1. As2Te2O9 in Cc: ML-r2SCAN meta-GGA vibrational free energy F_vib at T = 100 K 69.2 meV/atom
2. Ba₂CTl in P6₃/mmc: ML-r2SCAN meta-GGA vibrational free energy F_vib at T = 100 K 18.5 meV/atom
3. Au2SnTe3 in Immm: ML-r2SCAN meta-GGA vibrational free energy F_vib at T = 100 K 3.7 meV/atom
4. Mg₂Ra in Fm-3m: ML-r2SCAN meta-GGA vibrational free energy F_vib at T = 100 K 11.7 meV/atom
5. NNb₄Ni₂ in Fd-3m: ML-r2SCAN meta-GGA vibrational free energy F_vib at T = 100 K 42.0 meV/atom
6. AlCrS₃ in Pnma: ML-r2SCAN meta-GGA vibrational free energy F_vib at T = 100 K 49.3 meV/atom
7. BiHLiO₃Tl in C2: ML-r2SCAN+rVV10 vibrational free energy F_vib at T = 100 K 81.0 meV/atom
8. BaRaS₂ in P4/nmm: ML-r2SCAN+rVV10 vibrational free energy F_vib at T = 100 K 16.3 meV/atom